ML-r2SCAN+rVV10 predicts that Ag₂GeBr₄ (Fdd2) has a hole mass of 1.3 m_e.
ML-r2SCAN+rVV10 gives IYIn₂Cl₆ (R3) a hole mass of 4 m_e.
ML-r2SCAN+rVV10 predicts that Sr₄BaTe₅ (I4/mmm) has a hole mass of 0.7 m_e.
ML-r2SCAN+rVV10 predicts that Pt₂Na₂Se₇ (C2/c) has a hole mass of 1.4 m_e.
ML-r2SCAN+rVV10 gives C₃₂H₃₂Cl₂N₄Pd (P1̄) a hole mass of 18 m_e.
ML-r2SCAN+rVV10 predicts that Y₂KCsS₄ (P6̄m2) has a hole mass of 1.2 m_e.
ML-r2SCAN+rVV10 gives CuZrF₆·4H₂O (P2₁/c) a hole mass of 26 m_e.
ML-r2SCAN, averaged at 300 K, over all directions predicts that TbKO₂ (I4₁/amd) has a mean hole mass of 1.7 mₑ.